Values estimated by a neural network for materials that may not exist (not first-principles results)

ML-r2SCAN run on orthorhombic Ag2NiF4(201) (Pbam) finished: surface energy per unit area = 0.53 J m-2